Surrogate-model predictions

carbon in No. 227, carbon-vacancy-assisted migration of carbon-site manganese, diamond-cubic, q=0 | surrogate DFT (r2SCAN) | migration barrier: 7.6 eV
alpha-quartz silicon(IV) oxide, carbon–carbon complex (C_i–C_O) | ML-hybrid DFT (HSE06) | binding energy (Fermi energy at the conduction band edge, positive = bound): -1.51 eV
zinc-blende InP in F-43m, La on In's site next to Sn on In's site | ML-hybrid DFT (HSE06) | binding energy (Fermi energy at mid-gap, positive = bound): 0.03 eV
indium gallium zinc oxide in No. 10, phosphorus–hafnium complex (P_Zn–Hf_Zn), an ordered alloy | ML-predicted hybrid DFT (HSE06) (remark: shallow levels aren't counted) | (+/2+) thermodynamic transition level above the valence band edge: 2.94 eV
α-gallium mononitride, lithium–fluorine complex (Li_i–F_i) | estimated hybrid DFT (HSE06) | binding energy (Fermi energy at the valence band edge, positive = bound): 0.01 eV
antiferrodistortive strontium titanium trioxide, vacancy–beryllium complex (V_O–Be_Sr) | ML-predicted hybrid DFT (HSE06) (remark: shallow levels aren't counted) | (2+/3+) thermodynamic transition level above the valence band edge: 0.46 eV
B4 zinc monoxide, lutetium–chlorine complex (Lu_Zn–Cl_O) | ML-hybrid DFT (HSE06) | binding energy (neutral defects, positive = bound): -0.73 eV
4H-carborundum, sulfur–gold complex (S_C–Au_C) | surrogate hybrid DFT (HSE06) | binding energy ((Au_C–S_C)⁺ from Au_C⁻ + S_C²⁺, positive = bound): 1.21 eV